Approximate values from a learned model for materials that may not exist.

[ML-r2SCAN] Hg2ZnTaO6 [I4/m, tetragonal]: lowest plasma frequency = 1.82 eV